The following values are all machine-learning estimates of the named functional's results, rather than calculations or measurements. Some random noise has been added.

Q: What is the ML-estimated r2SCAN energy of segregation (dopant at the optimal interface site minus dopant in the semiconductor) for the Sn-on-Si substitution at the interface of Si(001) with an overlayer of amorphous ErLaO3 (remark: an idealized interface; a learned potential made the glass)? A: 0.0 eV.
For an interface between MoNi3 (relaxed from COD 1522820) and Si(110) containing interstitial Ru (remark: an idealized interface), ML-estimated r2SCAN gives the minimum segregation energy (interface minus semiconductor interior, at the most favourable site) as -2.7 eV.
ML-estimated r2SCAN puts the dopant segregation energy (best interface site relative to the semiconductor interior, negative if the interface is preferred) for In occupying one Si site located at the Si(110)/Pt2Si boundary (remark: an idealized interface) at -1.39 eV.
In ML-estimated r2SCAN, the best-site segregation energy (interface minus semiconductor interior) associated with a single Li interstitial at the plane of contact between Li and SiGe(001) (remark: an idealized interface) is -0.27 eV.
The ML-estimated r2SCAN result for the bulk-to-interface transfer energy (dopant energy at the best interface site minus that in the semiconductor) of a single Be atom replacing Si sitting between the Yb film and the Si(110) surface (remark: an idealized interface) is -1.83 eV.
ML-estimated r2SCAN predicts the dopant segregation energy (positive if the dopant prefers the semiconductor interior to every interface site) for a substitutional Te atom at the interface that Si(111) forms with ZrIr3 (relaxed from COD 1523584) (remark: an idealized interface) to be -1.8 eV.
This section concerns the N_Si substitutional defect at the W/Si(110) interface (remark: an idealized interface), whose interfacial segregation energy (energy at the preferred interface site, taking the semiconductor interior as zero) in ML-estimated r2SCAN is -2.23 eV.
What does ML-estimated r2SCAN give for the dopant segregation energy of a single Nb interstitial at an interface site in the Bi (arsenic type)/Si(111) stack (remark: an idealized interface)? -0.2 eV.
As for YSi on Ge(001) with an interstitial Au atom at the interface (remark: an idealized interface), the segregation energy (best interface site versus semiconductor bulk, negative values favour pile-up) with ML-estimated r2SCAN comes out at -2.7 eV.
Q: What is the ML-estimated r2SCAN interfacial segregation energy for interstitial H at the interface between Ti (hcp) and SiGe(001) (remark: an idealized interface)? A: -1.5 eV.
